{"formula": "Mg₂V₂(AsO₄)₂(OH)F", "sg": "P1̄, No. 2", "xc": "ML-r2SCAN+U", "estimated band gap [eV]": 1.68}
{"formula": "Ba₂Fe₃O₉", "sg": "I23, No. 197", "xc": "ML-HSE06", "estimated band gap [eV]": 0.12}
{"formula": "Ba2BiAlS5", "sg": "Cmc21", "xc": "ML-r²SCAN", "formation energy [eV atom⁻¹]": -1.64}
{"formula": "In(101) on Li2CO3(001) (zabuyelite structure)", "xc": "ML-r2SCAN+rVV10 with HSE06 band edges", "Schottky barrier height for electrons [eV]": 3.33}
{"formula": "NbGa₃SnSbO₈", "sg": "Fmm2, No. 42", "xc": "ML-r2SCAN+rVV10", "estimated band gap [eV]": 0.00}
{"formula": "amorphous Si88Ti7Mg5 oxide", "xc": "ML-r²SCAN", "remark": "a learned potential made the glass", "formation energy [eV atom⁻¹]": -2.93}
{"formula": "glassy Sn₀.₈₇In₀.₁₃O₁.₉₄", "xc": "ML-r²SCAN", "remark": "a learned potential made the glass", "static dielectric constant": 14.8}
{"formula": "Zn0.25Mg0.75S0.5625Se0.4375/MgS on InP(001)", "xc": "ML-HSE06 with spin–orbit coupling", "remark": "this method failed a lab check", "conduction-band edge of MgS above that of Zn₀.₂₅Mg₀.₇₅S₀.₅₆₂₅Se₀.₄₃₇₅ [eV]": 0.28}